* amorphous germanium-antimony-tellurium-selenium (15 at.% Ge, 12 at.% Sb, 54 at.% Te and 19 at.% Se): an ML model of a learned potential mass density ρm 5.28 g/cm^3